Surrogate-model predictions

compound; theory; remark; work of separation [J/m²]
tetragonal YSi2(001)/orthorhombic BaTiO3(100) interface; estimated r2SCAN+rVV10; this method failed a lab check: work of separation; 1.61
Ho(0001)/Al(100) interface; estimated r2SCAN+rVV10; -; 2.62
NbSi2(0001)/KDyS2(10-14) interface; estimated r2SCAN+rVV10; this method failed a lab check: work of separation; 0.93
Sn(110)/MgAu(110) interface; estimated r2SCAN+rVV10; -; 1.42
NiSi(001)/LaPb3(110) interface; estimated r2SCAN+rVV10; -; 2.11
CaMoO4(001)/tetragonal HfO2(100) interface; estimated r2SCAN+rVV10; -; 0.92
P63/mmc WSe2(0001) on R-3m Sr2NBr(0001); estimated r2SCAN+rVV10; -; 0.17
La2Si2O7(001)/NbBO4(110) interface; estimated r2SCAN+rVV10; -; 1.33
Cu2SiS3(010)/cubic CuI(110) interface; estimated r2SCAN+rVV10; -; 0.22
Ni2Si(101)/YB2(11-20) interface; estimated r2SCAN+rVV10; -; 3.43
Cu2SiS3(010)/Sc2S3(001) interface; estimated r2SCAN+rVV10; -; 1.24
FePt(101)/FeSn(0001) interface; estimated r2SCAN+rVV10; -; 4.39
Nb2C(100)/Nd(0001) interface; estimated r2SCAN+rVV10; -; 3.03
HoAs(100)/Hf2Si(001) interface; estimated r2SCAN+rVV10; -; 2.51
NbAs(103)/Pd3S(111) interface; estimated r2SCAN+rVV10; -; 2.5
TaAs(103)/PtIn2(111) interface; estimated r2SCAN+rVV10; -; 1.29
PdP2O6(010)/GaSb(110) interface; estimated r2SCAN+rVV10; -; 0.54
P21/m Pt6Si5(001) on Pna21 ZnSiN2(100); estimated r2SCAN+rVV10; this method failed a lab check: work of separation; 2.31
RuAl(110) on BaF2(110) (fluorite structure); estimated r2SCAN+rVV10; this method failed a lab check: a work of adhesion's change between two substrates; 0.41
P-6m2 MoP(10-11) on Fm-3m LaS(100); estimated r2SCAN+rVV10; -; 2.42
PrMg(100)/FeRh(100) interface; estimated r2SCAN+rVV10; -; 3.07
LaGa2(0001)/rhombohedral Al2O3(0001) interface; estimated r2SCAN+rVV10; this method failed a lab check: work of separation; 2.09
YPt2(100)/YGe3(010) interface; estimated r2SCAN+rVV10; -; 3.09
VH2(111)/Pd4S(001) interface; estimated r2SCAN+rVV10; -; 2.95
Ti3O(0001)/CuS(0001) interface; estimated r2SCAN+rVV10; -; 5.09
KAlF4(102)/Ca2AsI(10-14) interface; estimated r2SCAN+rVV10; -; 0.52
C2/m HgCdO2(11-1) on Ibam Ba2ZnBi2(110); estimated r2SCAN+rVV10; -; 1.03
Fm-3m Pb(100) on C2/m Ta2Te3(20-1); estimated r2SCAN+rVV10; -; 0.5
Fddd TiGe2(111) on Fm-3m Pb(100); estimated r2SCAN+rVV10; -; 0.99
YB4(100)/β-W(111) interface; estimated r2SCAN+rVV10; -; 3.9
Ibam SiSe2(110) on F-43m GaAs(100); estimated r2SCAN+rVV10; -; 0.31
I4/mmm TiGa3(001) on P21/m Ir4Si5(001); estimated r2SCAN+rVV10; -; 3.52